Estimates from a network trained on simulations for materials that may not exist

[ML-r2SCAN meta-GGA] rubidium chlorochromate (#148): electron effective mass = 10.8 m_e
[ML-r2SCAN+U+rVV10] Tl2Mg3I8 (#166): electron effective mass = 0.66 m_e
[ML-r2SCAN+U] TlAlVF6 (R3): electron effective mass = 0.84 m_e
[ML-r2SCAN meta-GGA] Sc15In16GaO48 (R3): electron effective mass = 0.44 m_e
[ML-r2SCAN+rVV10] Zn2SiS4 (#62): electron effective mass = 0.49 m_e
[ML-r2SCAN+rVV10] OsSbSe (#15): electron effective mass = 1.29 m_e
[ML-r2SCAN+rVV10] TlCeSiS4 (#2): electron effective mass = 24.6 m_e
[ML-r2SCAN+rVV10] Na2CaNpSe2BrF8 (#10): electron effective mass = 11.5 m_e
[ML-r2SCAN+rVV10] Mg2HgTe3 (#8): electron effective mass = 0.175 m_e
[ML-r2SCAN+rVV10] C2H8NO2P (#14): electron effective mass = 0.85 m_e
[ML-r2SCAN+U] Sr4Ca3Mn9O21 (#150): electron effective mass = 2.65 m_e
[ML-r2SCAN+rVV10] Cd4In6Sb12Te (#217): electron effective mass = 0.062 m_e
[ML-r2SCAN+rVV10] Na3(HF2)F2 (#59): electron effective mass = 0.62 m_e
[ML-r2SCAN meta-GGA] Sr3CdV2Se9 (C2): electron effective mass = 3.2 m_e
[ML-r2SCAN meta-GGA] ZnPbF4 (#36): electron effective mass = 0.88 m_e
[ML-r2SCAN+rVV10] LaNdO3 (#62): electron effective mass = 1.92 m_e
[ML-r2SCAN+rVV10] RbHS (Cm): electron effective mass = 0.48 m_e
[ML-r2SCAN meta-GGA] Li2PuF6 (P42/mnm): electron effective mass = 36 m_e
[ML-r2SCAN+rVV10] Rb2TiBr4F2 (I4/mmm): electron effective mass = 4.1 m_e
[ML-r2SCAN+U+rVV10] NiFe2Br6F2 (Pc): electron effective mass = 20.7 m_e
[ML-HSE06 with spin-orbit coupling where it matters, over all directions] ZnGa4GeTi3O15 (P21/m), carriers: electrons: electron effective mass = 1.95 m_e
[ML-r2SCAN+rVV10] Ge17H13IO (#2): electron effective mass = 0.56 m_e
[ML-r2SCAN+U+rVV10] CsNa3UMn3Br17 (#2): electron effective mass = 8.8 m_e
[ML-r2SCAN+U] Mn2Ta2S7 (#12): electron effective mass = 1.05 m_e
[ML-r2SCAN+U] MgCoInS4 (#74): electron effective mass = 0.67 m_e
[ML-r2SCAN meta-GGA] LiBa3NbO6 (#167): electron effective mass = 1.29 m_e
[ML-r2SCAN meta-GGA] Rb3SeO3F3 (R3): electron effective mass = 0.80 m_e
[ML-r2SCAN+rVV10] Pb3SI3Br (#11): electron effective mass = 0.47 m_e
[ML-r2SCAN+rVV10] C8H3Br2NO2 (#2): electron effective mass = 5.7 m_e
[ML-r2SCAN meta-GGA] sodium aluminate (#122): electron effective mass = 0.46 m_e
[ML-r2SCAN+rVV10] FrK5Br6 (#43): electron effective mass = 0.37 m_e
[ML-r2SCAN+rVV10] PaTaTl2Cl10 (#15): electron effective mass = 9.4 m_e